Surrogate-model predictions

estimated HSE06 run on zinc-blende ZnTe in F-43m, diffusion of Zn-site Hf via Zn vacancies, q = 0 finished: migration barrier = 1.52 eV
ML-HSE06 run on 4H-SiC in P6_3mc, diffusion of C-site Mg via C vacancies, q = -4 finished: migration barrier = 4.08 eV
estimated HSE06 run on zinc-blende GaP in F-43m, Ta diffusing interstitially, q = +1 finished: migration barrier = 1.54 eV
ML-predicted HSE06 run on zinc-blende InP in F-43m, W diffusing interstitially, q = +2 finished: migration barrier = 1.39 eV
estimated HSE06 run on garnet Y3Al5O12 in Ia-3d, Be diffusing interstitially, q = +2 finished: migration barrier = 0.78 eV
ML-r2SCAN run on zircon-type HfSiO4 in I4_1/amd, Ti diffusing interstitially, q = 0 finished: migration barrier = 0.74 eV
surrogate r2SCAN run on diamond-cubic Si in Fd-3m, Au diffusing interstitially, q = -1 finished: migration barrier = 0.59 eV
ML-estimated r2SCAN run on orthorhombic YF3 in Pnma, W diffusing interstitially, q = +3 finished: migration barrier = 2.01 eV
ML-estimated HSE06 run on wurtzite BeO in P6_3mc, diffusion of O-site Cl via O vacancies, q = +3 finished: migration barrier = 2.66 eV
estimated HSE06 run on SnO2 in P42/mnm, Co migration by the interstitial mechanism, rutile, charge 0 finished: migration barrier = 0.24 eV
surrogate HSE06 run on β-Si3N4 in P6_3/m, In diffusing interstitially, q = +3 finished: migration barrier = 0.16 eV
surrogate r2SCAN run on corundum Al2O3 in R-3c, Zn diffusing interstitially, q = 0 finished: migration barrier = 1.47 eV
ML-estimated r2SCAN run on bulk 2H-WS2 in P6_3/mmc, Zr diffusing interstitially, q = +2 finished: migration barrier = 1.57 eV
surrogate r2SCAN run on zinc-blende AlAs in F-43m, He diffusing interstitially, q = 0 finished: migration barrier = 0.85 eV
ML-estimated r2SCAN run on rock-salt TaC in Fm-3m, diffusion of C-site As via C vacancies finished: migration barrier = 3.9 eV
estimated r2SCAN run on bixbyite In2O3 in Ia-3, Mn diffusing interstitially, q = 0 finished: migration barrier = 0.64 eV
estimated HSE06 run on HfO2 in Pca21, Ti migration by the interstitial mechanism, polar orthorhombic, charge +1 finished: migration barrier = 2.53 eV
ML-estimated r2SCAN run on bcc Mo in Im-3m, diffusion of Mo-site P via Mo vacancies finished: migration barrier = 1.45 eV
ML-predicted r2SCAN run on CaF2 in Fm-3m, Y migration by the interstitial mechanism, fluorite-type, charge +3 finished: migration barrier = 2.91 eV
ML-r2SCAN run on diamond-cubic Ge in Fd-3m, diffusion of Ge-site F via Ge vacancies, q = -2 finished: migration barrier = 1.47 eV
ML-estimated HSE06 run on rhombohedral LiTaO3 in R3c, Sn diffusing interstitially, q = +4 finished: migration barrier = 3.09 eV
ML-r2SCAN run on BAs in F-43m, Ag migration by the interstitial mechanism, zinc-blende, charge 0 finished: migration barrier = 1.09 eV
estimated r2SCAN run on α-quartz GeO2 in P3_121, W diffusing interstitially, q = +4 finished: migration barrier = 1.4 eV
ML-r2SCAN run on WC-type TaN in P-6m2, diffusion of N-site Si via N vacancies finished: migration barrier = 4.99 eV
estimated r2SCAN run on ordered zinc-blende InGaAs2 in P-4m2, Pt diffusing interstitially, q = +1 finished: migration barrier = 0.44 eV